# A fitted model's guesses for possibly hypothetical materials (not first-principles results)

With ML-r2SCAN meta-GGA, we obtain for Al1 Ga3 O3 (P2_1/c) (remark: without LO-TO splitting) a highest optical phonon frequency at Γ of 769 cm-1.
Calculations on P2 Rb2 S6 (Immm) with ML-r2SCAN+rVV10 (remark: without LO-TO splitting) yield a highest optical phonon frequency at Γ of 669 cm-1.
With ML-r2SCAN meta-GGA, we obtain for Dy2 O6 Se1 (P2_1/c) (remark: without LO-TO splitting) a highest optical phonon frequency at Γ of 757 cm-1.
Calculations on Ag1 Al1 S1 Se1 (P1) with ML-r2SCAN+rVV10 (remark: without LO-TO splitting) yield a highest optical phonon frequency at Γ of 434 cm-1.